| crystal | space group | functional | result |
|---|---|---|---|
| AlFe3Bi4O12 | Pcca, no. 54 | ML-HSE06 hybrid DFT | electronic dielectric constant 5.58 |
| NbAsO4 | P-1, no. 2 | ML-r2SCAN meta-GGA | electronic dielectric constant 4.78 |
| Ni2PbO4 | Pbam | ML-HSE06 hybrid DFT | electronic dielectric constant 5.41 |
| Cs3RbMo2O8 | P-3m1, no. 164 | ML-r2SCAN meta-GGA | electronic dielectric constant 2.70 |
| NaLiZrS3 | Cmcm | ML-HSE06, on the structure from r²SCAN | ε∞ (HSE06) 5.75 |
| RaHf6O13 | P-1, no. 2 | ML-r²SCANh | electronic dielectric constant 3.98 |
| NaLaMgWO6 | C2/m | ML-HSE06, on the structure from r²SCAN+U | electronic dielectric constant 3.97 |
| CuGaTeO6 | P-31c, no. 163 | ML-HSE06 hybrid DFT | electronic dielectric constant 6.72 |
| Cu2CdCr4S8 | R-3m | ML-r²SCAN and HSE06 | electronic dielectric constant 8.8 |
| Ti4Ga3FeO14 | R3 | ML-PBE0 | electronic dielectric constant 5.02 |
| InAs3C2O10 | P21, no. 4 | ML-r2SCAN meta-GGA | electronic dielectric constant 3.10 |
| AgFeS2 | I-42d | ML-r2SCAN meta-GGA | high-frequency dielectric constant ε∞ (r2SCAN) 9.9 |
| BaMgS2 | P3121, no. 152 | ML-r2SCAN meta-GGA | electronic dielectric constant 4.25 |
| Pr2GeO4(CN2) | P-1, no. 2 | ML-r²SCANh | electronic dielectric constant 3.70 |
| SrZnF4 | I41/a, no. 88 | ML-r²SCAN+U and HSE06 | electronic dielectric constant 2.13 |
| RbZnF3 (rubidium zinc fluoride) | Pm-3m, no. 221 | ML-r2SCAN meta-GGA | electronic dielectric constant 2.39 |
| Tl2InTaS5 | P2/m, no. 10 | ML-r2SCAN meta-GGA | electronic dielectric constant 9.1 |
| MgScO(BO3) | C2/m, no. 12 | ML-HSE06 hybrid DFT | electronic dielectric constant 3.14 |
| CdDy2NiO5 | P2221, no. 17 | ML-r²SCAN+U and HSE06 | electronic dielectric constant 4.18 |
| Li3Be2Cd2SbSe7 | P-31m | ML-r²SCAN and r²SCAN+rVV10 | electronic dielectric constant 7.71 |
| Ca6Zn4Cd2Te3Se9 | Pmc21, no. 26 | ML-r²SCAN and r²SCAN+rVV10 | electronic dielectric constant 6.12 |
| CsKUCl6 | P1 | ML-r²SCAN+U+rVV10 and HSE06 | electronic dielectric constant 2.58 |
| LaI3 (lanthanum iodide) | R-3c, no. 167 | ML-r2SCAN meta-GGA | high-frequency dielectric constant ε∞ (r2SCAN) 4.22 |
| Li3Al3ZnCdS8 | Pc | ML-r2SCAN meta-GGA | high-frequency dielectric constant ε∞ (r2SCAN) 4.27 |
| Mg3Pt2CO9 | R-3m, no. 166 | ML-r²SCAN and r²SCAN+rVV10 | electronic dielectric constant 4.69 |
| Mg6Sb2AsN | Fm-3m, no. 225 | ML-HSE06 hybrid DFT | electronic dielectric constant 12.4 |
| CaHfGeO5 | C2/c, no. 15 | ML-r2SCAN meta-GGA | high-frequency dielectric constant ε∞ (r2SCAN) 3.50 |
| Ra2AmNbO6 | Fm-3m, no. 225 | ML-HSE06 hybrid DFT | electronic dielectric constant 4.57 |
| Nb2MoWSO14 | I-43m, no. 217 | ML-r2SCAN meta-GGA | high-frequency dielectric constant ε∞ (r2SCAN) 4.56 |
| Sr2Pt3O8 | C2/m, no. 12 | ML-HSE06 hybrid DFT | electronic dielectric constant 4.70 |
| K4MgV5O15Cl | P4, no. 75 | ML-r2SCAN meta-GGA | electronic dielectric constant 3.26 |
| PbSiSe3 | C2/m, no. 12 | ML-r²SCAN and r²SCAN+rVV10 | electronic dielectric constant 8.0 |